Estimated by a model fitted to DFT

monoclinic hafnium oxide (space group #14), defect pair of a substitutional tungsten impurity at the hafnium site and lithium in an interstitial position; ML-predicted HSE06 (remark: shallow levels aren't counted); E(+3/+2) - E_VBM 2.63 eV